Predictions of a model fitted to DFT for possibly hypothetical materials:

With ML-r2SCAN+rVV10 with HSE06 band edges, we obtain for the Li_Sr defect in Sr6SeS5 (C2/m) (remark: further charges may be stable) a transition level above valence band (0/-1) of 0.62 eV.
Calculations on the Ni_Nb defect in scandium niobate (C2/c) with ML-r2SCAN with HSE06 band edges (remark: further charges may be stable) yield a transition level above valence band (0/-1) of 1.33 eV.
Calculations on K on Pb's site in Sr2Hf4Pb3O14 (I41/amd) with ML-HSE06 (remark: further charges may be stable) yield a transition level above valence band (0/-1) of 0.28 eV.
Calculations on Gd vacancy in Li3GdP2 (I-42d) with ML-DD-RSH-CAM (remark: further charges may be stable) yield a transition level above valence band (0/-1) of 0.44 eV.
Calculations on the Si_Al defect in LiCdAlTe3 (Cm) with ML-r2SCAN+rVV10 with HSE06 band edges (remark: further charges may be stable) yield a transition level above valence band (0/-1) of 1.55 eV.
Calculations on the C_O defect in Sr2InTaO6 (C2/m) with ML-HSE06 (remark: further charges may be stable) yield a transition level above valence band (0/-1) of 3.08 eV.
With ML-HSE06, we obtain for the Sc_Be defect in BeCN2 (I-4m2) (remark: further charges may be stable) a transition level above valence band (0/-1) of 3.47 eV.
With ML-r2SCAN with HSE06 band edges, we obtain for the Sn_Bi defect in SrBiO2Br (Cmcm) (remark: further charges may be stable) a transition level above valence band (0/-1) of 2.05 eV.
With ML-HSE06, we obtain for the F_S defect in SiSeS (P21/c) (remark: further charges may be stable) a transition level above valence band (0/-1) of 2.27 eV.
Calculations on Ba on Cs's site in CsSbH2Cl8 (P-1) with ML-HSE06 (remark: further charges may be stable) yield a transition level above valence band (0/-1) of 2.84 eV.
Calculations on the Mg_Al defect in Al4SbAs3 (P-43m) with ML-r2SCAN+rVV10 with HSE06 band edges (remark: further charges may be stable) yield a transition level above valence band (0/-1) of 0.14 eV.
Calculations on the C_As defect in K3AlAs2 (P-1) with ML-HSE06 (remark: further charges may be stable) yield a transition level above valence band (0/-1) of 0.82 eV.
With ML-r2SCAN with HSE06 band edges, we obtain for interstitial H in K3VO3S (P21/m) (remark: further charges may be stable) a transition level above valence band (0/-1) of 3.64 eV.
Calculations on the Be_B defect in Ra7Zr(BO3)6 (R-3) with ML-r2SCAN with HSE06 band edges (remark: further charges may be stable) yield a transition level above valence band (0/-1) of 1.29 eV.
With ML-r2SCAN with HSE06 band edges, we obtain for the H_i defect in La2Ta3O8S2 (Pnnm) (remark: further charges may be stable) a transition level above valence band (0/-1) of 1.09 eV.
With ML-r2SCAN with HSE06 band edges, we obtain for the Co_Ge defect in Ca2GeSiN4 (I-4) (remark: further charges may be stable) a transition level above valence band (0/-1) of 1.82 eV.